Estimated by a model fitted to DFT

surrogate r2SCAN+rVV10 run on TiC (100) on a ZrNi3 (10-11) substrate finished: work of separation = 3.84 J/m²
surrogate r2SCAN+rVV10 run on W2C (010) on a Ta2Si (101) substrate finished: work of separation = 5.2 J/m²
surrogate r2SCAN+rVV10 run on NiAl (110) on an Au (100) substrate finished: work of separation = 2.88 J/m²
surrogate r2SCAN+rVV10 run on Y (0001) on an ilmenite-structured ZnTiO3 (0001) substrate (remark: this method failed a lab check: a work of adhesion's change between two substrates) finished: work of separation = 2.78 J/m²
surrogate r2SCAN+rVV10 run on RbHoS2 (0001) on a SrWO4 (112) substrate finished: work of separation = 0.33 J/m²
surrogate r2SCAN+rVV10 run on trigonal SiO2 (10-10) on a NiBr2 (0001) substrate finished: work of separation = 0.22 J/m²
surrogate r2SCAN+rVV10 run on Pmmn Cu3Sn(100) on Pm-3m ScPd3(111) finished: work of separation = 3.29 J/m²
surrogate r2SCAN+rVV10 run on PbBr2 (001) on a PbF2 (111) substrate finished: work of separation = 0.36 J/m²
surrogate r2SCAN+rVV10 run on IrO2 (100) on a TaNi2 (001) substrate finished: work of separation = 3.83 J/m²
surrogate r2SCAN+rVV10 run on Nb (110) on a ZrSi (010) substrate finished: work of separation = 4.4 J/m²
surrogate r2SCAN+rVV10 run on AgScSe2 (10-14) on a BaO2 (001) substrate finished: work of separation = 0.6 J/m²
surrogate r2SCAN+rVV10 run on InP (110) on a Ba2CaWO6 (112) substrate finished: work of separation = 0.89 J/m²
surrogate r2SCAN+rVV10 run on CaHI (001) on a Ba2ZrO4 (001) substrate finished: work of separation = 0.28 J/m²
surrogate r2SCAN+rVV10 run on 6H SiC(0001)B on P63mc AlN(0001)A finished: work of separation = 7.12 J/m²
surrogate r2SCAN+rVV10 run on Ti5Al2C3 (0001) on a LaRh2 (110) substrate finished: work of separation = 4.13 J/m²
surrogate r2SCAN+rVV10 run on Dy (10-10) on a Na (110) substrate finished: work of separation = 0.88 J/m²
surrogate r2SCAN+rVV10 run on Hf (10-10) on a Nb3S4 (10-10) substrate finished: work of separation = 2.48 J/m²
surrogate r2SCAN+rVV10 run on I4/mmm WSi2(001) on Pnma PbCl2(001) (remark: this method failed a lab check: work of separation) finished: work of separation = 0.65 J/m²
surrogate r2SCAN+rVV10 run on Ti5Te4 (100) on a cubic GeTe (110) substrate (remark: this method failed a lab check: work of separation) finished: work of separation = 0.29 J/m²
surrogate r2SCAN+rVV10 run on W2B (001) on a Hf5Te4 (110) substrate finished: work of separation = 2.41 J/m²
surrogate r2SCAN+rVV10 run on YZn (100) on a Bi2TeO6 (010) substrate (remark: this method failed a lab check: work of separation) finished: work of separation = 6.64 J/m²
surrogate r2SCAN+rVV10 run on Ta2C (0001) on a Zr3Te (100) substrate finished: work of separation = 3.45 J/m²
surrogate r2SCAN+rVV10 run on WSi2 (110) on a TiGe2 (010) substrate finished: work of separation = 2.65 J/m²
surrogate r2SCAN+rVV10 run on HgPo (100) on a ThSe (100) substrate finished: work of separation = 1.74 J/m²
surrogate r2SCAN+rVV10 run on TiC (100) on a TaNi2 (001) substrate finished: work of separation = 4.57 J/m²
surrogate r2SCAN+rVV10 run on LaCuO3 (10-14) on a MnIr (112) substrate finished: work of separation = 3.51 J/m²
surrogate r2SCAN+rVV10 run on TiSi (210) on a ZrN (100) substrate finished: work of separation = 1.74 J/m²
surrogate r2SCAN+rVV10 run on Cu3Al (021) on a Re (10-11) substrate finished: work of separation = 4.29 J/m²
surrogate r2SCAN+rVV10 run on ScPt3 (100) on a Ti2C (100) substrate finished: work of separation = 4.2 J/m²
surrogate r2SCAN+rVV10 run on P-3m1 SrMg2As2(10-11) on I4/mcm TlInSe2(100) finished: work of separation = 0.35 J/m²
surrogate r2SCAN+rVV10 run on Pd (100) on a Ni2In3 (01-11) substrate finished: work of separation = 3.08 J/m²
surrogate r2SCAN+rVV10 run on P-3m1 Ta2C(0001) on P-62m SrAs(10-10) (remark: this method failed a lab check: work of separation) finished: work of separation = 2.48 J/m²